Estimated by a model fitted to DFT

P-31m CdAs2O6(10-10) on Fm-3m MgO(100) by ML-r2SCAN+rVV10 -> work of separation 0.95 J/m2
P21 Te2O5(100) on I4/mmm Th2N2Te(101) by ML-r2SCAN+rVV10 -> work of separation 1.95 J/m2
Ni₃Si(110) [Pm-3m]/GaAs(110) [F-43m] by ML-r2SCAN+rVV10 (remark: this method failed a lab check: work of separation) -> work of separation 2.71 J/m2
PdGa(100) [P2₁3]/Mo₃Al₂C(100) [P4₁32] by ML-r2SCAN+rVV10 -> work of separation 3.17 J/m2
PtGe(001) [Pnma]/Pd₄S(110) [P-42₁c] by ML-r2SCAN+rVV10 -> work of separation 3.15 J/m2
P6/mmm LaZn5(11-21) on P6/mmm TaB2(10-12) by ML-r2SCAN+rVV10 -> work of separation 3.02 J/m2
Mo(110) [Im-3m]/CdCN₂(01-12) [R-3m] by ML-r2SCAN+rVV10 (remark: this method failed a lab check: work of separation) -> work of separation 1.97 J/m2
MoO₂(010) [P2₁/c]/Ta₂O₅(100) [C2/c] by ML-r2SCAN+rVV10 (remark: this method failed a lab check: work of separation) -> work of separation 1.24 J/m2